Q: What does ML-r²SCAN with HSE06 band edges give for the fluorine self-interstitial (F_i) in Rb8H3Cl4F [R-3m, #166] (remark: further charges may be stable)?
A: The (+/0) CTL above the VBM is 1.12 eV.